{"formula": "F-43m GaAs(110)/Fm-3m Cs₂ZrCl₆(110) junction", "xc": "ML-r2SCAN+rVV10", "remark": "this method failed a lab check", "work of separation (WoS) [J m-2]": 0.21}
{"formula": "Fd-3m PrPt₂(110)/P6₃/mmc TiSe(10-10) junction", "xc": "ML-r2SCAN+rVV10", "remark": "this method failed a lab check", "work of separation (WoS) [J m-2]": 2.05}